Q: What does ML-r²SCAN give for TaTiNi6 in Pmm2?
A: The bulk over shear modulus is 2.70.

Task: estimate the ML-r²SCAN+rVV10 result for C5F8Br4OS in #14.
Answer: hole mass (along c) 6.9 m_e

Task: estimate the ML-r²SCAN+rVV10 result for Ni2CS2 in #166.
Answer: interband ε2 (1.5 eV) 15.7

Task: estimate the ML-r²SCAN result for Dy3Ta2Si5Mo2Pd3 in #160.
Answer: elastic constant (C44) 80.2 GPa

Task: estimate the ML-r²SCAN shifted to the HSE06 gap result for Cs2ZrO4 in Pbcn.
Answer: refractive index at 589 nm 1.76

Task: estimate the ML-r²SCAN+rVV10 result for Cs2CuAs2C4S4N2 in #2.
Answer: vibrational free energy (100 K) 61.2 meV/atom

Task: estimate the ML-r²SCAN result for LiSc2Mg8 in #139.
Answer: rms Fermi velocity 4.68 ×10⁵ m/s

Q: What does ML-r²SCAN give for YO2Ru2 in P4/mbm?
A: The resistivity times mean free path along best axis is 11.2 ×10⁻¹⁶ Ω m².

Task: estimate the ML model of an independent-particle absorption spectrum (r²SCAN+rVV10, shifted to HSE06's gap) result for In2TeSe4 in #12.
Answer: refractive index at 589 nm 4.04

Q: What does ML-r²SCAN+U give for MgMn2PbO6 in #146 (T = 300 K)?
A: The lattice thermal conductivity in 100 nm grains is 2.98 W/(m K).

Q: What does ML-r²SCAN give for La31SmHfZrRh2 in #123?
A: The transverse sound speed is 1.53 km/s.

Q: What does ML-r²SCAN give for ScAl14Si in Amm2?
A: The permittivity at 633 nm (ε1) is -40.2.